formula, method, remark, CBO (barrier for electrons) [eV]
WS2 monolayer–amorphous HfO1.71N0.19 interface, ML-r2SCAN with hybrid band edges, a learned potential made the glass; this method failed a lab check, 1.82
GaN–amorphous Hf0.5Mg0.5O0.33N0.78 interface, ML-r2SCAN with hybrid band edges, a learned potential made the glass; this method failed a lab check, 0.49
amorphous Sc0.7Nb0.3O1.8 on monolayer MoS2, ML-r2SCAN with hybrid band edges, a learned potential made the glass; this method failed a lab check, 1.67
4H-SiC–amorphous Hf0.5Nb0.5O1.93N0.21 interface, ML-r2SCAN with hybrid band edges, a learned potential made the glass; this method failed a lab check, -0.25
SiGe3–amorphous Be0.8Ge0.2O1.2 interface, ML-r2SCAN with hybrid band edges, a learned potential made the glass; this method failed a lab check, 2.46
amorphous Dy2O3 on 4H-SiC, ML-r2SCAN with hybrid band edges, a learned potential made the glass; this method failed a lab check; 4f levels left out, -0.31
4H-SiC–amorphous B0.6Sc0.4Te1.5 interface, ML-r2SCAN with hybrid band edges, a learned potential made the glass; this method failed a lab check, 0.58
amorphous TbYO3 on monolayer MoSe2, ML-r2SCAN with hybrid band edges, a learned potential made the glass; this method failed a lab check; 4f levels left out, 2.96